A fitted model's guesses for possibly hypothetical materials (not first-principles results)

ML-r2SCAN predicts that monoclinic TaKO₂F₂ (space group P2₁/m, No. 11) has a vibrational Helmholtz energy A_vib at 1000 K of -290 meV per atom.

ML-r2SCAN, of the electrons alone, at long wavelengths gives KSi2N3 (space group Cmc21) a refractive index of 2.03.

ML-r2SCAN+U gives CdNiPt3O8 (space group R-3m) (at 300 K) a percentage share of four-phonon interactions in the scattering of heat-conducting phonons of 5.07.

ML-r2SCAN gives NaGaTaN3 (space group P63mc) a vibrational Helmholtz energy A_vib at 600 K of -45 meV per atom.

ML-r2SCAN+rVV10 and r2SCAN gives rhombohedral sodium bismuth telluride NaBiTe₂ (space group R3̄m, No. 166) a max. polar LO freq. of 166 1/cm.

ML-HSE06 predicts that B2H3KN8O2 (space group P-1) has an electronic polarizability of 13.9 Å³ per formula unit.

ML-r2SCAN shifted to the HSE06 gap predicts that orthorhombic Li₂Se₂ (dilithium diselenide) (space group Pnma, No. 62) has an ideal solar cell efficiency η (thickness L = 0.5 μm, direct absorption) of 19.3 %.

ML-r2SCAN predicts that a neutral aluminum vacancy defect (Vac_Al) in tetragonal SrAlSn intermetallic (space group I4₁md, No. 109) (Al-rich) has an unrelaxed defect formation energy of 0.75 eV.